Surrogate-model predictions

Fd-3m NdPt2(111) on Fd-3m Si(110) by ML-predicted r2SCAN+rVV10 (remark: this method failed a lab check: work of separation) => work of separation 3.24 J/m²
tetragonal ZrSiS(001) on cubic Cu3TaS4(100) by ML-predicted r2SCAN+rVV10 (remark: this method failed a lab check: work of separation) => work of separation 0.57 J/m²
WC-type ZrTe(11-20) on cubic Si(110) by ML-predicted r2SCAN+rVV10 (remark: this method failed a lab check: work of separation) => work of separation 1.79 J/m²
P-3m1 CaMg2N2(0001) on P42/nmc HfO2(101) by ML-predicted r2SCAN+rVV10 => work of separation 1.84 J/m²
cubic Co2MnSi(110) on cubic LaMg(110) by ML-predicted r2SCAN+rVV10 => work of separation 2.89 J/m²
cubic TaIr3(110) on orthorhombic ScGe(001) by ML-predicted r2SCAN+rVV10 => work of separation 4.47 J/m²
α-MoGe2(101) on WC-type ZrTe(11-20) by ML-predicted r2SCAN+rVV10 => work of separation 1.93 J/m²
hexagonal NiSb(10-11) on cubic Ge(100) by ML-predicted r2SCAN+rVV10 (remark: this method failed a lab check: work of separation) => work of separation 2.36 J/m²